Machine-learning estimates for known or invented materials

ML-r2SCAN+U run on Ag5Cu3HP4O16 [C2/c] finished: effective mass of holes = 8 m0
ML-r2SCAN+rVV10 run on C5H12Br3Cu2N [P-1] finished: effective mass of holes = 12 m0
ML-r2SCAN+rVV10 run on Na2PuBr6 [P-31m] finished: effective mass of holes = 4 m0
ML-r2SCAN+rVV10 run on Cs3SrCd2Br9 [P-3m1] finished: effective mass of holes = 1.3 m0
ML-r2SCAN+U run on MgSb2O6 (magnesium antimonate) [P-31m] finished: effective mass of holes = 4 m0
ML-r2SCAN+U run on PrFe(CO3)2 [R-3] finished: effective mass of holes = 12 m0
ML-r2SCAN+rVV10 run on Ni2ScSbTe5 [Pnma] finished: effective mass of holes = 1.0 m0
ML-r2SCAN+U run on CaGe2VO7 [Cc] finished: effective mass of holes = 12 m0
ML-r2SCAN meta-GGA run on NaLaScSbO6 [Pc] finished: effective mass of holes = 4 m0
ML-r2SCAN+rVV10 run on HeP2O3 [Fd-3m] finished: effective mass of holes = 4 m0
ML-r2SCAN meta-GGA run on Sr2SeF2 [P-3m1] finished: effective mass of holes = 1.5 m0
ML-r2SCAN+rVV10 run on Fr15Li4Mn3Te2O26 [I41/amd] finished: effective mass of holes = 10 m0
ML-r2SCAN+rVV10 run on K5Ba3Bi2Sb3P4S23 [P2_1/c] finished: effective mass of holes = 4 m0
ML-r2SCAN meta-GGA run on Na2ScIO6 [R-3] finished: effective mass of holes = 3 m0
ML-r2SCAN+rVV10 run on Ir2Te3Se3 [Fdd2] finished: effective mass of holes = 0.5 m0
ML-r2SCAN+rVV10 run on Ba4TiPo2TeS3 [P-3m1] finished: effective mass of holes = 0.7 m0
ML-r2SCAN+rVV10 run on C7H9FO2 [C2/c] finished: effective mass of holes = 8 m0
ML-r2SCAN meta-GGA run on OsAsP [Pmn21] finished: effective mass of holes = 0.8 m0
ML-r2SCAN+U+rVV10 run on Ca3FeF8 [C2/m] finished: effective mass of holes = 39 m0
ML-r2SCAN+rVV10 run on C10H16Br2N2Ni [P-1] finished: effective mass of holes = 13 m0
ML-r2SCAN+rVV10 run on Mn2H22IrC19O7 [C2221] finished: effective mass of holes = 13 m0
ML-r2SCAN+rVV10 run on C12H36Cl3CrO6S6 [R-3] finished: effective mass of holes = 29 m0
ML-r2SCAN meta-GGA run on Cs2ReO4 [I4/mmm] finished: effective mass of holes = 5 m0
ML-r2SCAN meta-GGA run on Y2W2O9 [P2_1/c] finished: effective mass of holes = 6 m0
ML-r2SCAN meta-GGA run on AgCdBS3 [Cc] finished: effective mass of holes = 1.4 m0
ML-r2SCAN meta-GGA run on Y4In4Si3CF8 [P222_1] finished: effective mass of holes = 0.6 m0
ML-r2SCAN meta-GGA run on CuAsSSe [P2_1] finished: effective mass of holes = 0.9 m0
ML-r2SCAN meta-GGA run on NaRu(PO4)2 [R-3] finished: effective mass of holes = 5 m0
ML-r2SCAN meta-GGA run on BiSeS [Cmc2_1] finished: effective mass of holes = 0.6 m0
ML-r2SCAN+U run on NaZnMnF6 [P-31c] finished: effective mass of holes = 16 m0
ML-r2SCAN meta-GGA run on Sr3WO6 [R-3] finished: effective mass of holes = 6 m0
ML-r2SCAN+rVV10 run on C6H20Cl4N4 [P1] finished: effective mass of holes = 6 m0